Machine-learning estimates, not calculations

Q: What does surrogate r2SCAN+rVV10 give for LaPd3 (111) [Pm-3m]/Ga4GeO8 (20-1) [C2/m] (remark: this method failed a lab check: work of separation)?
A: The work of interfacial separation is 1 J m⁻².

Task: estimate the surrogate r2SCAN+rVV10 result for Fm-3m Rh2P(111) on Fm-3m NiSi2(111).
Answer: work of interfacial separation 3.3 J m⁻²

Q: What does surrogate r2SCAN+rVV10 give for Pd (100) [Fm-3m]/TlCl (100) [Pm-3m] (remark: this method failed a lab check: work of separation)?
A: The work of interfacial separation is 0.9 J m⁻².

Q: What does surrogate r2SCAN+rVV10 give for MnIr (101) [P4/mmm]/CaMgC2O6 (10-14) [R-3] (remark: this method failed a lab check: work of separation)?
A: The work of interfacial separation is 0.7 J m⁻².